ML estimates for known or invented materials.

We ran ML-HSE06 on LaPdIrO6 (space group P-31c) and found that its electronic part of the relative permittivity (εel) is 6.6.
When amorphous SiO2/HfO2 with an oxide layer of 50% Nb and 50% W, at 10.9×10¹⁴ cations/cm² is calculated with ML-r2SCAN (remark: a learned potential made the glass; this method failed a lab check; the HfO2 is largely crystalline), the ΔVT is -0.22 V.
We ran ML-HSE06 on H in an interstitial position in GeO2 (germanium(IV) oxide) (space group P3121) (remark: further charges may be stable) and found that its trap level Et − Ev (+/0) is 4.7 eV.
When the (31-1) surface of K5H3F2 (space group C2/m) is calculated with ML-r2SCAN, the surface formation energy is 0.2 J/m².
We ran ML-r2SCAN on a neutral vacancy on the C sublattice in Ti3B3C (space group Cmcm) (C-rich) and found that its formation enthalpy is 1.9 eV.
When a-Al0.78Si0.09La0.07Hf0.06O1.225N0.233 is calculated with ML-r²SCAN+rVV10 (remark: a learned potential made the glass), the E is 150 GPa.
We ran ML-r2SCAN on Li8PdRh (space group Cm) and found that its plasma energy is 4.3 eV.
When a neutral K vacancy in K3Pb2NpTe6 (space group P3m1) (K-rich) is calculated with ML-r2SCAN, the formation enthalpy is 2.9 eV.
When a-Al16Te30Se54 (at.%) is calculated with ML-r²SCAN+rVV10 (remark: a learned potential made the glass), the E is 20 GPa.
We ran ML-HSE06 on Na3TlReRhS4O4 (space group P21/c) and found that its electronic part of the relative permittivity (εel) is 5.2.
When a (10-2)-oriented Lu2GePbSeO6 surface (space group P21) is calculated with ML-r2SCAN, the VBM depth below vacuum is 5.6 eV.
When a (10-1)-oriented BiSbSe4 surface (space group C2/m) is calculated with ML-r²SCAN+rVV10, the surface formation energy is 0.2 J/m².